ML-DFT-HSE06 predicts that Rb2Zn3SiAs4 (Ibam) has a predicted electronic band gap of 1.1 eV.
ML-DFT-HSE06 gives rhombohedral Li<sub>3</sub>O<sub>3</sub>Tl (R-3m) a predicted electronic band gap of 2.6 eV.
ML-DFT-HSE06 gives orthorhombic Rb<sub>2</sub>ZrO<sub>3</sub> (rubidium zirconate) (Cmcm) a predicted electronic band gap of 5.3 eV.
ML-DFT-HSE06 gives triclinic InNiO<sub>13</sub>Pb<sub>3</sub>Ta<sub>3</sub> (P1) a predicted electronic band gap of 3.2 eV.
ML-DFT-HSE06 gives trigonal BaNbO<sub>6</sub>Ta (P3) a predicted electronic band gap of 5.7 eV.
ML-DFT-HSE06 predicts that rhombohedral La<sub>7</sub>LuO<sub>48</sub>W<sub>12</sub> (R3) has a predicted electronic band gap of 6.0 eV.
ML-DFT-HSE06 gives tetragonal Li<sub>24</sub>N<sub>6</sub>SSe<sub>2</sub> (I4<sub>1</sub>md) a predicted electronic band gap of 3.1 eV.
ML-DFT-HSE06 gives tetragonal AlMo<sub>2</sub> (I4/mmm) a predicted electronic band gap of 0.0 eV.